Calculated results with some random noise added

A Lu atom occupying a Hf site paired with Lu replacing a Hf atom in monoclinic HfO2 was studied in approximate HSE06 (remark: the host may rearrange around Lu_Hf–Lu_Hf(0)), where its binding energy with pair and constituents neutral equals 1.22 eV.
The first-neighbour pair formed by the O interstitial and the C-on-Ge substitution in germanium was studied in approximate HSE06, where its equilibrium binding energy at the conduction band's bottom equals 0.38 eV.